Learned estimates of DFT results for real and hypothetical materials (not simulated directly)

orthorhombic CuTe(001) on top of trigonal Si₃N₄(101̄0) / ML-r2SCAN+rVV10 with HSE06 band edges (remark: this method failed a lab check) / n-type SBH 4.67 eV
Ag₅Au₄Ge₂(11̄2) slab (P1̄, #2) / ML-r²SCAN / γ_surf 0.72 J m-2